## Li in Cu at 450 K
ML-r2SCAN meta-GGA results
free energy of segregation to grain boundaries: -0.26 eV